Surrogate-model predictions

estimated HSE06 gives Ca on Ga's site next to Mg on Ga's site in β-Ga2O3 (C2/m) a binding energy of the complex formed via Ca_Ga(0) + Mg_Ga(0) → Ca_Ga–Mg_Ga(0) of 0.55 eV.
ML-HSE06 gives silicon on the boron site next to a K_i interstitial in c-BN a binding energy (Fermi level at the conduction band's bottom) of 1.78 eV.
surrogate HSE06 predicts that Zn_int carrying total charge 0 in ZrSiO4 (I41/amd) (zircon-type) has a diffusion barrier of 0.39 eV.
ML-HSE06 gives F on O's site next to interstitial Si in alpha-quartz SiO2 (remark: shallow levels aren't counted) a 0/-1 level, VBM-referenced of 6.16 eV.
surrogate HSE06 gives a nearest-neighbor pair of Sc substituting for Hf and Nb replacing a Hf atom in polar orthorhombic HfO2 (remark: shallow levels aren't counted) a transition level above valence band (-1/-2) of 4.69 eV.
ML-HSE06 predicts that a single Si atom replacing Hf paired with Lu on the Hf sublattice at nearest-neighbour distance in HfZrO4 (Pc) (an ordered alloy) (remark: shallow levels aren't counted) has a transition level above valence band (0/-1) of 1.11 eV.
ML-HSE06 predicts that migration of interstitial La in BeO (P63mc) (wurtzite, charge +3) has a kinetic barrier to long-range diffusion of 2.77 eV.
estimated r2SCAN predicts that W in interstitial configuration carrying total charge +4 in Y2O3 (Ia-3) (bixbyite) has a migration barrier of 2.14 eV.